Calculated results with some random noise added

formula; system; theory; remark; pairing energy (isolated defects minus complex) for B_Al^{×} + B_Al^{×} + 2 e⁻ ⇌ (B_Al–B_Al)′′ [eV]
AlN; B-for-Al substitution next to a B-for-Al substitution; approximate DFT-HSE06; some electrons of B_Al–B_Al(-2) may be the host's own; 1.38